Surrogate-model predictions

ML-predicted r²SCAN+rVV10 run on Im-3m Fe(110) on Pnma GdScO3(001) (remark: this method failed a lab check: work of separation) finished: W_sep = 2.2 J m-2
ML-predicted r²SCAN+rVV10 run on Sr₃Ti₂O₇(001)/tin diselenide (0001) interface finished: W_sep = 0.4 J m-2
ML-predicted r²SCAN+rVV10 run on Ti₂AlN(0001)/indium fluoride (101̄4) interface (remark: this method failed a lab check: work of separation) finished: W_sep = 4 J m-2
ML-predicted r²SCAN+rVV10 run on silver indium sulfide (110)/silver oxide (110) interface finished: W_sep = 1.2 J m-2
ML-predicted r²SCAN+rVV10 run on Fm-3m HgF2(110) on Fm-3m K2Te(110) finished: W_sep = 1.5 J m-2
ML-predicted r²SCAN+rVV10 run on neodymium monotelluride (100)/aluminum tantalate (001) interface (remark: this method failed a lab check: work of separation) finished: W_sep = 1.1 J m-2
ML-predicted r²SCAN+rVV10 run on YPt₂(111)/gallium(II) sulfide (0001) interface (remark: this method failed a lab check: work of separation) finished: W_sep = 1 J m-2
ML-predicted r²SCAN+rVV10 run on ferric oxide (011̄2)/gallium fluoride (011̄2) interface finished: W_sep = 1.3 J m-2